Machine-learning estimates, not calculations

Crystal, Functional, Remark, Ideal work of separation (W_sep) [J m-2]
fcc Th(110) grown on orthorhombic Cu2SnTe3(010), surrogate r2SCAN+rVV10, -, 2.57
cubic SrPd2(110) grown on orthorhombic CsPbBr3(010), surrogate r2SCAN+rVV10, this method failed a lab check: work of separation, 1.15
tetragonal CoPt(101) grown on tetragonal BaTe3(101), surrogate r2SCAN+rVV10, this method failed a lab check: work of separation, 1.68
cubic ScPt3(111) grown on cubic ZnS(110), surrogate r2SCAN+rVV10, this method failed a lab check: work of separation, 1.45
Pm-3m CoAl(110) on P63mc MoN(10-10), surrogate r2SCAN+rVV10, -, 3.32
cubic NaCl(110) grown on orthorhombic Ge2ON2(110), surrogate r2SCAN+rVV10, -, 0.71
cubic ZrIr3(111) grown on hexagonal PdTe(0001), surrogate r2SCAN+rVV10, -, 2.94
cubic Nb3Ge(110) grown on trigonal CaZn2P2(0001), surrogate r2SCAN+rVV10, this method failed a lab check: work of separation, 3.16